Values estimated by a neural network for real and hypothetical materials (not simulated directly)

We ran ML-HSE06 on amorphous (SiO2)0.97(MgO)0.03 (remark: a learned potential made the glass) and found that its estimated bandgap energy with band tails included is 6.18 eV.

We ran ML-r2SCAN on MnCo5Zn6 (Immm) and found that its rigidity modulus is 63 GPa.

We ran ML-RPBE on a rock salt boron nitride(1 0 0) slab and found that its ΔE_H (RPBE) is 0.70 eV.

When orthorhombic Pb3O2(SeO4) (#63) is calculated with ML-r2SCAN+rVV10, the mh* is 2.34 m_0.

We ran ML-r2SCAN on Sc4Zn3Ga (R-3m) and found that its room-temperature resistivity is 34.2 uOhm cm.

We ran ML-r2SCAN on tetragonal zinc beryllium gallium telluride (Zn3BeGa8Te16) (#81) and found that its bulk modulus B is 35.0 GPa.

We ran ML-r2SCAN+rVV10 on the (10-12) surface of ZrTi2 (P6/mmm) and found that its WF is 3.59 eV.

We ran ML-r2SCAN on amorphous (Al2O3)0.493(TeO2)0.299(TiO2)0.209 (remark: a learned potential made the glass) and found that its static dielectric constant is 12.2.

When Cl_O in triclinic gold yttrium oxide (Au3YO6) (#2) is calculated with ML-DD-RSH-CAM (remark: further charges may be stable), the E(+/0) - E_VBM is 2.24 eV.

When B2 HoHg (100) covered by cubic SrO (100) is calculated with ML-r2SCAN+rVV10 (remark: this method failed a lab check), the work of separation is 1.43 J m-2.

When P63/mmc Re(0001) on Ia-3 Dy2O3(110) is calculated with ML-r2SCAN+rVV10 with HSE06 band edges (remark: this method failed a lab check; 4f levels left out), the n-type barrier height is 1.75 eV.

When cubic strontium manganese titanium telluride (Sr2MnTiTe6) (#225) is calculated with ML-r2SCAN+rVV10, the rigidity modulus is 18.5 GPa.